Surrogate-model predictions

At the surrogate r2SCAN+rVV10 level, P4/mbm Ta3B2(100) on Fm-3m Th(100) shows a work of separation (WoS) of 3.24 J m-2.

At the surrogate r2SCAN+rVV10 level, NbSe2(0001) [P63/mmc] on RuP2(010) [Pnnm] (remark: this method failed a lab check: work of separation) shows a work of separation (WoS) of 0.66 J m-2.

At the surrogate r2SCAN+rVV10 level, the RuAl(110)/Ti-terminated Ti2SnC(0001) (211 MAX type) interface (remark: this method has passed no lab check, and failed one on pairs that react) shows an interfacial cleavage energy of 4.88 J m-2.

At the surrogate r2SCAN+rVV10 level, the Ru(0001)/B-terminated Mo2B(001) (CuAl2 type) interface (remark: this method has passed no lab check, and failed one on pairs that react) shows an interfacial cleavage energy of 5.05 J m-2.

At the surrogate r2SCAN+rVV10 level, CdTe(100) [F-43m] on LaSF(001) [P4/nmm] shows a work of separation (WoS) of 0.34 J m-2.

According to surrogate r2SCAN+rVV10, Li(110) [Im-3m] on TaIr3(111) [Pm-3m] has a work of separation (WoS) of 2.95 J m-2.

According to surrogate r2SCAN+rVV10, FeAl3Si2(110) [Pbcn] on Ga(111) [Cmce] has a work of separation (WoS) of 1.93 J m-2.

At the surrogate r2SCAN+rVV10 level, RuAl(100) [Pm-3m] on ScF3(100) [Pm-3m] (remark: this method failed a lab check: work of separation) shows a work of separation (WoS) of 0.8 J m-2.

According to surrogate r2SCAN+rVV10, Fm-3m Ir2P(110) on I4/mmm Na3PaF8(110) (remark: this method failed a lab check: work of separation) has a work of separation (WoS) of 0.43 J m-2.

According to surrogate r2SCAN+rVV10, Gd3GaO6(110) [Cmc21] on TiO2(101) [I41/amd] has a work of separation (WoS) of 1.57 J m-2.

According to surrogate r2SCAN+rVV10, BaNb7O9(001) [P4/mmm] on Li2PdO2(011) [Immm] (remark: this method failed a lab check: work of separation) has a work of separation (WoS) of 1.08 J m-2.

At the surrogate r2SCAN+rVV10 level, the Pb(001)/Ta2C(0001) (anti-CdI2 type) interface (remark: this method has passed no lab check, and failed one on pairs that react) shows an interfacial cleavage energy of 2.56 J m-2.